Formula  Theory  Smallest cross-interface atomic separation [angstrom]
RuSb2(110) [Pnnm]/Ti2N(110) [P42/mnm] interface  ML-r2SCAN+rVV10  2.60